Machine-learning estimates, not calculations

* wurtzite ZnO, defect pair of an interstitial fluorine atom and a lithium substitutional on zinc: ML-HSE06 pair binding energy (neutral pair from neutral constituents, energy cost of separating the pair) 1.51 eV
* zinc-blende GaAs, palladium diffusing interstitially, q = 0: surrogate r²SCAN migration barrier 0.38 eV